RhAu in P4/mmm, (001) surface plane
functional: ML-r²SCAN
E_vac − EF: 5.03 eV

V6CoGe2 in P-62m, (10-10) surface plane
functional: ML-r²SCAN
E_vac − EF: 4.43 eV